Task: estimate the ML-r2SCAN+rVV10 result for Cu (111)/Nb-terminated Nb2AlC (0001) (remark: this method failed a lab check).
Answer: interfacial work of separation 4.3 J/m²

Task: estimate the ML-r2SCAN+rVV10 result for Os(0001) on SrMoO3(110) (cubic perovskite structure) (remark: this method failed a lab check).
Answer: interfacial work of separation 2.4 J/m²

Q: What does ML-r2SCAN+rVV10 give for Ir(001) on TiC(110) (rock salt structure) (remark: this method failed a lab check)?
A: The interfacial work of separation is 5.7 J/m².

Q: What does ML-r2SCAN+rVV10 give for CoAl (110)/SnO2 (101) (remark: this method failed a lab check)?
A: The interfacial work of separation is 2.6 J/m².